# Predictions of a model fitted to DFT

## Ir(111) on LiTaO3(10−10) (lithium niobate structure)
ML-r2SCAN+rVV10 with HSE06 band edges results
barrier height ΦBn: 1.98 eV